Approximate values from a learned model for materials that may not exist

[ML-r2SCAN+U] NiSc3O8 [Cmc21, no. 36]: hole effective mass = 3.5 m₀
[ML-r²SCAN] AgHg2BS4 [I-4, no. 82]: bulk elastic modulus = 71 GPa
[ML-r2SCAN+rVV10 with HSE06 band edges] Im-3m Mo(110) on P63/mmc WS2(0001) (remark: this method failed a lab check): n-type barrier height = 0.68 eV
[ML-r2SCAN+rVV10] BaRhPt4 (010) [Cmcm, no. 63]: work function φ = 3.54 eV
[ML-HSE] Sc3Si4Bi3 [P21/c, no. 14]: predicted electronic band gap = 0.00 eV
[ML-r²SCAN] La4NiPt2 [C2/m, no. 12]: plasma energy ħω_p = 2.97 eV
[ML-RPBE] HfMgSi [Imma], (011) surface: ΔE_CO* (RPBE) = -2.02 eV
[ML-r²SCAN] YPt3As [I4mm], Pt and Y on each other's sites, charge: 0: site-exchange energy for two neighboring atoms = 3.82 eV
[ML-HSE06 + spin-orbit coupling] ZnMgS (62.5% Zn)/GaAs heterojunction on a (001) InP substrate (remark: this method failed a lab check): conduction band discontinuity ΔE_c (positive if higher in GaAs) = -0.53 eV
[ML-HSE] amorphous silicon lanthanum aluminum oxynitride (Si0.44La0.35Al0.21O1.067N0.436) (remark: a learned potential made the glass): predicted bandgap energy with band tails included = 4.22 eV
[ML-LDA] TaWB (010) [Ima2, no. 46]: work function φ = 4.90 eV
[ML-r²SCAN] FeGa2Se4 (001) [P-42m, no. 111], from the bulk band edges: valence band maximum below the vacuum level = 5.70 eV